# Predictions of a model fitted to DFT for real and hypothetical materials

Within ML-r2SCAN+rVV10, AsCu2InS4 in P-1 is found to have a directionally averaged lattice thermal conductivity κl at 300 K for a monoisotopic composition (Peierls–Boltzmann equation, r2SCAN) of 2.07 W/(m K).
Within ML-r2SCAN meta-GGA, Al17Ba7Ga7Pd8 in Amm2 is found to have a predicted energy gap of 0.00 eV.
F3KOTe in P42/n was studied in ML-r2SCAN+U, where its formation enthalpy equals -2.30 eV atom⁻¹.
Within ML-r2SCAN meta-GGA, CaO7Rb2Ta2 in I4/mmm is found to have a predicted energy gap of 2.61 eV.
Within ML-r2SCAN+rVV10, the WSe2(0001) (P63/mmc)/MgSe2(100) (Pa-3) interface (remark: this method failed a lab check) is found to have a work of separation of 0.28 J/m2.
Within ML-r2SCAN meta-GGA, the gold–copper anti-site defect pair in Au3CuZn8 in Fmmm (charge: 0) is found to have a formation energy of a pair of neighbouring anti-site defects of -0.07 eV.
NiSi4W3 in R3 was studied in ML-r2SCAN meta-GGA, where its modulus of rigidity (G) equals 112 GPa.
Within ML-r2SCAN meta-GGA, CdCu2Ge4S10(213) in I-42d is found to have an ionization potential of 5.57 eV.
the YInO3/Sr0.5Pb0.5TiO3 interface, coherently strained to (001)-oriented SrHfO3 was studied in an ML model of a dielectric-dependent hybrid+SOC (remark: this method failed a lab check), where its valence band discontinuity ΔEv (positive if higher in YInO3) equals -0.77 eV.
the PrCd(100) (Pm-3m)/NdPt2(100) (Fd-3m) interface, lattice match 3 was studied in ML-r2SCAN+rVV10 (remark: this method failed a lab check), where its work of separation equals 2.92 J/m2.
non-crystalline B/Hf-doped SiO2 (12 cation % B and 11 cation % Hf) was studied in ML-r2SCAN with HSE06's shift (remark: a learned potential made the glass; this method failed a lab check), where its predicted optical band gap Eg from the Tauc plot equals 6.71 eV.
Within ML-RPBE, martensitic Co2NbSn(001) is found to have a N adsorption energy (RPBE) of 0.88 eV.